Machine-learning estimates, not calculations

{"compound": "CaS(100) (Fm3̄m) on a MgCN₂(011̄2) (R3̄m) substrate", "method": "ML-predicted r2SCAN+rVV10", "work of separation [J/m²]": 0.38}
{"compound": "Ti₃B₄(001) (Immm) on a PdGe(101) (Pnma) substrate", "method": "ML-predicted r2SCAN+rVV10", "work of separation [J/m²]": 3.24}
{"compound": "AlAs(110) (F4̄3m) on a BiInO₃(100) (Pna2₁) substrate", "method": "ML-predicted r2SCAN+rVV10", "work of separation [J/m²]": 1.87}
{"compound": "YSi₂(001) (I4₁/amd) on a SnO₂(100) (P4₂/mnm) substrate", "method": "ML-predicted r2SCAN+rVV10", "remark": "this method failed a lab check: work of separation", "work of separation [J/m²]": 1.93}
{"compound": "I4/mcm CuAl2(101) on Pnnm Pd2B(110)", "method": "ML-predicted r2SCAN+rVV10", "work of separation [J/m²]": 2.75}
{"compound": "Ni₃N(101̄1) (P6₃22) on a GeO₂(100) (P4₂/mnm) substrate", "method": "ML-predicted r2SCAN+rVV10", "remark": "this method failed a lab check: work of separation", "work of separation [J/m²]": 1.77}
{"compound": "FePd(101) (P4/mmm) on a ZnSb(010) (Pbca) substrate", "method": "ML-predicted r2SCAN+rVV10", "remark": "this method failed a lab check: work of separation", "work of separation [J/m²]": 1.88}
{"compound": "Sb(0001) (R3̄m) on a WSi₂(001) (I4/mmm) substrate", "method": "ML-predicted r2SCAN+rVV10", "work of separation [J/m²]": 0.99}
{"compound": "Pnma TiSi(110) on Pm-3m MgAg(110)", "method": "ML-predicted r2SCAN+rVV10", "work of separation [J/m²]": 1.77}
{"compound": "LaTaO₄(001) (P2₁/c) on a GaAs(110) (F4̄3m) substrate", "method": "ML-predicted r2SCAN+rVV10", "work of separation [J/m²]": 0.78}
{"compound": "Ir(100) (Fm3̄m) on a Zr₅Al₃C(101̄0) (P6₃/mcm) substrate", "method": "ML-predicted r2SCAN+rVV10", "work of separation [J/m²]": 6.15}
{"compound": "film of Ti(0001) on VN(110)", "method": "ML-predicted r2SCAN+rVV10", "remark": "this method has passed no lab check, and failed one on pairs that react", "work of separation [J/m²]": 5.15}
{"compound": "TaTe₂(201̄) (C2/m) on a SnTe(110) (Fm3̄m) substrate", "method": "ML-predicted r2SCAN+rVV10", "remark": "this method failed a lab check: work of separation", "work of separation [J/m²]": 0.38}
{"compound": "TaRu(101) (P4/mmm) on a WTe₂(001) (Pmn2₁) substrate", "method": "ML-predicted r2SCAN+rVV10", "work of separation [J/m²]": 1.54}
{"compound": "Ca₄As₂O(001) (I4/mmm) on a NiF₂(110) (P4₂/mnm) substrate", "method": "ML-predicted r2SCAN+rVV10", "work of separation [J/m²]": 0.78}
{"compound": "film of Cu₃Au(111) on Ti-terminated Ti₃SiC₂(0001)", "method": "ML-predicted r2SCAN+rVV10", "remark": "this method has passed no lab check, and failed one on pairs that react", "work of separation [J/m²]": 4.05}